Values estimated by a neural network (not first-principles results):

Calculations on amorphous silicon lanthanum tantalum oxynitride (La/(Si+La+Ta) = 0.45, Ta/(Si+La+Ta) = 0.06, N/(N+O) = 0.4) with an ML model of a learned potential yield a ρ_mass of 5.07 g/cc. Calculations on amorphous silicon scandium lanthanum oxynitride (Sc/(Si+Sc+La) = 0.21, La/(Si+Sc+La) = 0.12, N/(N+O) = 0.31) with an ML model of a learned potential yield a ρ_mass of 3.41 g/cc. With an ML model of a learned potential, we obtain for a-Se₀.₉₃Ga₀.₀₇ a ρ_mass of 4.14 g/cc. With an ML model of a learned potential, we obtain for a-Se₀.₉₄Sb₀.₀₅Si₀.₀₁ a ρ_mass of 4.18 g/cc. Calculations on amorphous Sb53Te42Se5 with an ML model of a learned potential yield a ρ_mass of 6.04 g/cc. Calculations on amorphous La69Si31 oxide with an ML model of a learned potential yield a ρ_mass of 5.30 g/cc. Calculations on a-Se₀.₆₅Ge₀.₂₅As₀.₁ with an ML model of a learned potential yield a ρ_mass of 3.99 g/cc. Calculations on a-Se₀.₇₂Si₀.₂₄Ge₀.₀₄ with an ML model of a learned potential yield a ρ_mass of 3.25 g/cc. With an ML model of a learned potential, we obtain for a-Se₀.₄₄P₀.₃₇Si₀.₁Ga₀.₀₉ a ρ_mass of 3.54 g/cc. Calculations on a-Te₀.₄₈Si₀.₂₄As₀.₂₂Se₀.₀₆ with an ML model of a learned potential yield a ρ_mass of 4.42 g/cc. Calculations on a-S-Ge (10 at.% Ge, balance S) with an ML model of a learned potential yield a ρ_mass of 2.12 g/cc. Calculations on a-Se₀.₅₃Te₀.₂Si₀.₁₅Sb₀.₁₂ with an ML model of a learned potential yield a ρ_mass of 4.33 g/cc. Calculations on a-Sc₀.₇₄Si₀.₂₁Ti₀.₀₅O₁.₆₃ with an ML model of a learned potential yield a ρ_mass of 3.52 g/cc. Calculations on a-Se₀.₅₁As₀.₄₁Si₀.₀₈ with an ML model of a learned potential yield a ρ_mass of 3.97 g/cc. With an ML model of a learned potential, we obtain for amorphous Mg52Si31Al17 oxide a ρ_mass of 2.74 g/cc. Calculations on amorphous Si19Te81 with an ML model of a learned potential yield a ρ_mass of 4.91 g/cc. Calculations on a-Sr₀.₅₈Ge₀.₄₂O₁.₄₂ with an ML model of a learned potential yield a ρ_mass of 4.22 g/cc. Calculations on a-Mg₀.₄₈Al₀.₄₈Sc₀.₀₄O₁.₂₆ with an ML model of a learned potential yield a ρ_mass of 2.94 g/cc. Calculations on a-Si₀.₄₂Al₀.₄Ta₀.₁₅Ti₀.₀₃O₁.₈₈ with an ML model of a learned potential yield a ρ_mass of 3.25 g/cc. Calculations on amorphous silicon tantalum oxynitride (Ta/(Si+Ta) = 0.31, N/(N+O) = 0.1) with an ML model of a learned potential yield a ρ_mass of 3.83 g/cc. With an ML model of a learned potential, we obtain for amorphous Ge25As17Al19Te33Se6 a ρ_mass of 4.78 g/cc. Calculations on amorphous silicon aluminum oxynitride (Al/(Si+Al) = 0.36, N/(N+O) = 0.24) with an ML model of a learned potential yield a ρ_mass of 2.64 g/cc. Calculations on a-S₀.₇₄Se₀.₂₁Ga₀.₀₅ with an ML model of a learned potential yield a ρ_mass of 2.56 g/cc. Calculations on a-Se₀.₅₉Te₀.₁₅As₀.₁₄Ge₀.₁₂ with an ML model of a learned potential yield a ρ_mass of 4.37 g/cc. Calculations on amorphous silicon yttrium oxynitride (Y/(Si+Y) = 0.36, N/(N+O) = 0.26) with an ML model of a learned potential yield a ρ_mass of 3.63 g/cc. With an ML model of a learned potential, we obtain for a-As₀.₇₆Ga₀.₁₄Sb₀.₁ a ρ_mass of 4.89 g/cc. Calculations on amorphous Al63Ta30As7 oxide with an ML model of a learned potential yield a ρ_mass of 4.74 g/cc. With an ML model of a learned potential, we obtain for a-Te-Sb-Ge (10 at.% Sb and 10 at.% Ge, balance Te) a ρ_mass of 5.74 g/cc. With an ML model of a learned potential, we obtain for a-Sb₀.₄₄Ge₀.₂₇Te₀.₁₅Se₀.₁₄ a ρ_mass of 5.58 g/cc. With an ML model of a learned potential, we obtain for a-S₀.₄₉As₀.₃₅Ge₀.₁₁Se₀.₀₅ a ρ_mass of 3.14 g/cc. Calculations on a-S₀.₆Ge₀.₂₂Ga₀.₁₈ with an ML model of a learned potential yield a ρ_mass of 3.20 g/cc. Calculations on amorphous silicon yttrium aluminum oxynitride (Y/(Si+Y+Al) = 0.35, Al/(Si+Y+Al) = 0.15, N/(N+O) = 0.4) with an ML model of a learned potential yield a ρ_mass of 3.79 g/cc.